ML estimates for real and hypothetical materials (not simulated directly):

Formula; Symmetry; Method; Remark; Highest Γ-point phonon frequency [cm-1]
SbBi2O7; P1, triclinic; ML-r²SCAN; without LO-TO splitting; 736
KHF2; Pnnm; ML-r²SCAN; without LO-TO splitting; 1708
W2Se3S; P63/mmc; ML-r²SCAN+rVV10; without LO-TO splitting; 409
Mg24HgZn7O32; Pm-3m, cubic; ML-r²SCAN; without LO-TO splitting; 618